Approximate values from a learned model (not simulated directly):

[ML-r²SCAN] Sr4Cu3ZrO9 (Pm-3n): transverse sound speed = 3.55 km/s
[ML-r²SCAN] MoPt2Ni2Se (Pmc21): transverse sound speed = 1.94 km/s
[ML-r2SCAN+rVV10] ZrSi2AgSb5 (P-3m1): transverse sound speed = 1.90 km/s
[ML-r2SCAN+rVV10] GeLaCe2Se4 (P2/m): transverse sound speed = 2.19 km/s
[ML-r²SCAN] LaV4Sn8Pd16Ru4 (P-43m): transverse sound speed = 2.21 km/s
[ML-r²SCAN] Na3BN2 (P42/mnm): transverse sound speed = 3.42 km/s
[ML-r²SCAN] Zn2Ga4AgRu (C2/m): transverse sound speed = 2.19 km/s
[ML-r2SCAN+rVV10] ZnInGaTe3Se (R3m): transverse sound speed = 1.85 km/s
[ML-r2SCAN+U] Ra2MgNbO6 (P21/m): transverse sound speed = 2.73 km/s
[ML-r²SCAN] MnNi3Sn3Pt2 (R-3): transverse sound speed = 1.99 km/s
[ML-r²SCAN] Rb3CaMg2F9 (C2/m): transverse sound speed = 3.03 km/s
[ML-r²SCAN] CaCuSn (P63mc): transverse sound speed = 2.54 km/s